These calculated values have been blurred a little, so none is exact.

The predicted binding energy (positive if they attract) (between neutral defects) for a defect pair of a nitrogen-for-sulfur substitution and a selenium-for-sulfur substitution in molybdenite (MoS2) (No. 194), using approximate HSE06, is -0.39 eV.
The approximate HSE06 value of the binding energy (positive if they attract) (between neutral defects) for As on Si's site next to C on Si's site in zinc-blende SiGe (F-43m, an ordered alloy) (remark: C_Si(0) can rearrange into a lower defect) is 0.29 eV.
The approximate HSE06 prediction for the binding energy (positive if they attract) (between neutral defects) of Ca on Hf's site next to interstitial Cu in monoclinic HfO2 (P21/c) (remark: the host may rearrange around Ca_Hf(0)) is about 6.40 eV.
The binding energy (positive if they attract) (between neutral defects) that approximate HSE06 assigns to a defect pair of a lithium-for-magnesium substitution and an oxygen vacancy defect in B1 MgO is 4.21 eV.
